Rough figures, taken from calculations and perturbed at random.

Note that the approximate DFT (r2SCAN) metastable (+1/0) CTL above the VBM for a Mg–vacancy defect pair (MgGa–VGa) in β-gallia (remark: Mg_Ga–v_Ga(+1) can rearrange into a lower defect; the host may rearrange around Mg_Ga–v_Ga(+1); Mg_Ga–v_Ga(0) can rearrange into a lower defect; Mg_Ga–v_Ga can rearrange into a lower defect) is about 0.14 eV.
Here the p-type barrier height for CoNi on amorphous SiO2 (remark: a learned potential made the glass; doubtful) is given by approximate r2SCAN with HSE06 band edges as 5.06 eV.
Estimated total energy with the impurity replacing Ge in the first atomic layer of Si0.5Ge0.5 minus that with it at the main interface site for selenium substituted for germanium or silicon at the interface of Si0.5Ge0.5 grown on Si(110) (1.19×10¹⁴ per cm²) (remark: the alloy is an ordered stand-in) (approximate DFT (r2SCAN)): 0.03 eV.
For the interface between AlN and the GaN(0001) substrate, we find the approximate DFT (r2SCAN) valence-band edge of AlN above that of GaN to be about -0.62 eV.
Our approximate r2SCAN+rVV10 with HSE06 band edges estimate of the conduction-band edge of NdScO3 above that of SrHfO3 for Pnma NdScO3(001) on Pnma SrHfO3(001) (remark: 4f levels left out) is about 0.3 eV.
The approximate r2SCAN+rVV10 with HSE06 band edges number for the conduction-band edge of MoTe2 above that of ZrS3 of MoTe2/ZrS3 bilayer is about 0.6 eV.
The short answer is that the approximate r2SCAN+rVV10 with HSE06 band edges conduction-band edge of PtTe2 above that of HfS2 for PtTe2/HfS2 bilayer (remark: unreliable, as it has next to no gap) is about 0.7 eV.
Approximate hybrid DFT (HSE06) puts the highest transition-state energy among solute hops for O-vacancy-assisted migration of O-site S in rutile tin(IV) oxide (q=+2) at about 2.24 eV.
The approximate DFT (r2SCAN) value of the (-1/-2) CTL above the VBM for a vacancy of Si next to interstitial F in zinc-blende SiGe (F-43m, an ordered alloy) (remark: v_Si–F_i(-1) can rearrange into a lower defect; v_Si–F_i(-2) can rearrange into a lower defect) is 1.1 eV.
The energy change on moving the impurity from the main interface site to the Si site in the second atomic layer of Si0.75Ge0.25 for Al_Ge or Al_Si at the interface between Si and the Si0.75Ge0.25(001) substrate (1.66×10¹⁴ per cm²) (remark: the alloy is an ordered stand-in), according to approximate DFT (r2SCAN), is -0.04 eV.
The approximate DFT (r2SCAN) data give the activation energy of diffusion for W-vacancy-assisted migration of W-site Mo in bcc wolfram as about 5.8 eV.
In approximate hybrid DFT (HSE06), the binding energy of the complex (energy released on pairing) for neutral defects associated with B on Si's site next to interstitial F in zinc-blende SiGe (F-43m, an ordered alloy) (remark: B_Si–F_i(0) can rearrange into a lower defect; B_Si–F_i can rearrange into a lower defect; B_Si(-1) can rearrange into a lower defect; F_i can rearrange into a lower defect) is about 1.2 eV.
